Surrogate-model predictions for real and hypothetical materials.

When orthorhombic CaYPdZn (space group Amm2) is calculated with ML-r2SCAN, the plasma frequency is 3.76 eV.